## ScGeTe3 in R-3
ML-DFT-r2SCAN results
static k value: 15.3

## ZrNa2Ge2O7 in C2/c
ML-DFT-r2SCAN results
static k value: 11.8

## potassium hexafluoropalladate(IV) (K2PdF6) in P42/mnm
ML-DFT-r2SCAN results
static k value: 4.85

## germanium(II) oxide (GeO) in P212121
ML-DFT-r2SCAN results
static k value: 13.7